ML-r2SCAN+rVV10 predicts that the (31-1) surface of Ba14SiAs7HSe5 (space group Cm) has a valence band maximum below the vacuum level of 3.3 eV.
ML-r2SCAN+rVV10 predicts that double-layer NbTe₂Nd₂ (remark: this method failed a lab check) has a W_sep of 0.39 J/m².
ML-r2SCAN+rVV10 with HSE06 band edges gives the La (111)/γ-LiAlO2-structured LiAlO₂ (100) interface a barrier height ΦBn of 1.3 eV.
ML-r2SCAN with HSE06 band edges gives LaPt₅ deposited on Si (111) (remark: this method failed a lab check) a barrier height ΦBn of 0.7 eV.
ML-DFT (PBEsol) predicts that ZrHf₃Be₄Ga₄ (space group Cmm2) has an estimated energy band gap of 0.0 eV.
ML-r2SCAN+rVV10 gives the Ti (0001)/MoSi-terminated W5Si3-structured Mo₅Si₃ (110) interface (remark: this method failed a lab check) an ideal work of separation of 4.8 J/m².
ML-r2SCAN meta-GGA gives K₂Nb₆P₃S₆ (space group P4₂/nmc) a ΔHf of -1.3 eV/atom.
ML-r2SCAN+rVV10 with HSE06 band edges gives AlSb (110) (F-43m) covered by YB₁₂ (110) (Fm-3m) (remark: this method failed a lab check) a barrier height ΦBn of 1.0 eV.
ML-r2SCAN+rVV10 predicts that ThSe (100) (Fm-3m)/SiO₂ (10-10) (P3₂21) (remark: this method failed a lab check) has an ideal work of separation of 2.4 J/m².
ML-r2SCAN+rVV10 gives RbBa₃P₃PbSe₁₂ (space group P-1) a modulus of rigidity of 11 GPa.
ML-r2SCAN with HSE06 band edges predicts that a N atom occupying an O lattice site (N(O)) in GaLaO₃ (space group Pna2₁) (growth conditions giving the lowest defect formation energy) (remark: further charges may be stable) has an E_form (EF at midgap) of 2.0 eV.
ML-r2SCAN meta-GGA predicts that TaV₂Pd₈ (space group P-43m) has an estimated energy band gap of 0.0 eV.
an ML model of a dielectric-dependent hybrid with spin–orbit coupling gives an AgNbO₃/La₀.₅Y₀.₅LuO₃ heterostructure, strained to KNbO₃ (001) (remark: this method failed a lab check) a valence band offset (AgNbO₃ relative to La₀.₅Y₀.₅LuO₃) of 0.3 eV.
ML-r2SCAN+rVV10 predicts that NaBr (100) (Fm-3m)/HfSi (210) (Pnma) (remark: this method failed a lab check) has an ideal work of separation of 0.5 J/m².
ML-r2SCAN meta-GGA predicts that amorphous SiO₂/HfO₂ with a mixed-oxide dipole layer (50% Sn, 50% Mg, 10.9×10¹⁴ cations/cm²) (remark: a learned potential made the glass; this method failed a lab check; the HfO2 is largely crystalline) has a shift in threshold voltage of -0.17 V.
ML-r2SCAN meta-GGA gives the Pt₇InSi₂(001) surface (space group I4/mmm) a work function Φ of 4.9 eV.
ML-r2SCAN+rVV10 with HSE06 band edges predicts that a F atom occupying a S lattice site (F(S)) in BaS₂ (space group C2/c) (growth conditions giving the lowest defect formation energy) (remark: further charges may be stable) has an E_form (EF at midgap) of 1.4 eV.
ML-r2SCAN meta-GGA predicts that Ga deposited on InAs (001) has an interface energy per unit area of 0.5 J/m².
ML-r2SCAN meta-GGA predicts that Hf₃Si₂ deposited on Ge (001) has an interface energy per unit area of 0.8 J/m².
ML-r2SCAN+rVV10 gives the Zn (0001)/ML InSe contact a work of separation without relaxation of 0.3 J/m².
ML-r2SCAN+rVV10 predicts that MgTe (10-10) (P6₃mc)/SrO₂ (001) (I4/mmm) (remark: this method failed a lab check) has an ideal work of separation of 0.6 J/m².
an ML model of a learned potential predicts that a-Al–Si–Ti–O (19 at.% Al, 16.4 at.% Si, 1.1 at.% Ti and 63.5 at.% O) has a mass per unit volume of 2.5 g/cm3.
ML-r2SCAN meta-GGA predicts that Cr₄₇MnC₄₈ (space group P-62m) has an unscreened plasma frequency of 2.3 eV.
ML-r2SCAN meta-GGA predicts that Mg₂Al₁₆Fe₂CoCu (space group P4mm) has an unscreened plasma frequency of 3.1 eV.
ML-r2SCAN+rVV10 predicts that Sc2Te3 (space group P-1) has a modulus of rigidity of 27 GPa.
ML-r2SCAN+rVV10 predicts that V(110) on MoN(10−10) (δ-MoN structure) (remark: this method failed a lab check) has an ideal work of separation of 4.8 J/m².
ML-r2SCAN meta-GGA predicts that V₃Mn₂Mg (space group P4/mmm) has an estimated energy band gap of 0.0 eV.
ML-RPBE gives the Zr₅CTe₃(10-10) surface (space group P6₃/mcm) a DFT-RPBE adsorption energy E_ads of S of -2.5 eV.
ML-r2SCAN+rVV10 predicts that a-Si–Y–O (25.5 at.% Si, 9.4 at.% Y and 65.1 at.% O) (remark: a learned potential made the glass) has a Young modulus of 76 GPa.
ML-r2SCAN+rVV10 with HSE06 band edges gives BiI₃ (0001) (R-3) covered by Sb (0001) (R-3m) (remark: this method failed a lab check) a barrier height ΦBn of -0.2 eV.
ML-r2SCAN meta-GGA gives PrPd2Si (space group Pnma) (remark: 4f levels left out) an estimated energy band gap of 0.0 eV.
ML-r2SCANh predicts that Ba₃Ti₄Mo₃O₂₀ (space group P2/c) (remark: without LO-TO splitting) has a top zone-centre optical mode of 961 1/cm.